monoclinic Ag5Ga7 in C2/m, no. 12 by ML-DFT (r2SCAN) -> product of resistivity and electron mean free path along the least favourable axis 16.4 ×10⁻¹⁶ Ω m²
rhombohedral ZrIr4Hf3 in R-3m, no. 166 by ML-DFT (r2SCAN) -> interband contribution to ε2 at 0.75 eV 40.7